Estimated by a model fitted to DFT

| Formula | Space group | Case | Method | Remark | Result |
|---|---|---|---|---|---|
| quartz-type germanium dioxide | - | defect pair of a Br dopant on an O site and a Ti dopant on a Ge site | surrogate HSE06 | shallow levels aren't counted | transition level ε(+1/0) measured from the VBM 4.9 eV |
| monoclinic hafnium oxide | - | defect pair of a Sr dopant on a Hf site and interstitial Ni | surrogate HSE06 | shallow levels aren't counted | transition level ε(0/-1) measured from the VBM 2.76 eV |
| zincblende boron nitride | - | defect pair of a Cl dopant on a N site and an Y dopant on a B site | ML-HSE06 | shallow levels aren't counted | transition level ε(+2/+1) measured from the VBM 4.66 eV |
| bixbyite In2O3 | Ia-3 | W on In's site next to interstitial C | surrogate HSE06 | shallow levels aren't counted | transition level ε(+5/+3) measured from the VBM 1.03 eV |